Throughout this document, values are a machine-learned model's estimates of what the named functional would produce, not calculations or measurements. Some random noise has been added.

Note that the ML-r2SCAN best-site segregation energy (interface minus semiconductor interior) for interstitial Zn at the buried interface of Na-covered SiGe(110) (remark: an idealized interface) is -2.31 eV.
Our ML-r2SCAN estimate of the energy of segregation (dopant at the optimal interface site minus dopant in the semiconductor) for the N interstitial at the Pb/Si(111) interface (remark: an idealized interface) is about -0.7 eV.
The ML-r2SCAN functional places the segregation energy for the Pt2Sn3/Si(100) interface with one Zr atom in an interstitial position (remark: an idealized interface) at -3.3 eV.
Evaluating the interface segregation energy (lowest-energy interface site minus semiconductor bulk site) for an extra Ru atom between lattice sites located at the Ge(111)/Bi boundary (remark: an idealized interface) with ML-r2SCAN gives -1.4 eV.
For the segregation energy (final minus initial energy as the dopant leaves the semiconductor interior for the best interface site) of the Os/Si(110) heterointerface hosting the W interstitial (remark: an idealized interface), ML-r2SCAN yields -2.5 eV.
The ML-r2SCAN interface segregation energy (lowest-energy interface site minus semiconductor bulk site) for Ge on the Si sublattice at the interface of Si(110) with an overlayer of Rh2Sb (remark: an idealized interface) is about -0.23 eV.
ML-r2SCAN predicts the best-site segregation energy (interface minus semiconductor interior) for an interstitial Na atom at the buried interface of RhO2 (relaxed from COD 1538934)-covered SiGe(100) (remark: an idealized interface) to be -3.8 eV.
For an extra Zn atom between lattice sites in the interfacial region of a-TaYO4/Si(100) (remark: an idealized interface; a learned potential made the glass), the ML-r2SCAN minimum segregation energy (interface minus semiconductor interior, at the most favourable site) is about -1.2 eV.
